Predictions of a model fitted to DFT for real and hypothetical materials.

Compound & Symmetry & Case & Method & Result \\
\hline
CaCo4Ge & Pmma & - & ML-r²SCAN & solar absorptance α$_s$ (opaque) 39 % \\
TiO(PO$_3$)$_2$ & C2/c & - & ML-r²SCAN+U+rVV10 & predicted E$_g$ (direct) 3.4 eV \\
ScTaZn$_2$Ni$_4$O$_{12}$ & P$\bar{1}$ & temperature: 300 K & ML-r²SCAN+U & frequency at 50% cumulative lattice thermal conductivity 60 cm^-1 \\
FeSi$_2$(201)/Bi$_2$Te$_3$(0001) & - & - & ML-r²SCAN+rVV10 with HSE06 band edges & conduction band offset (film relative to the substrate) 1.6 eV \\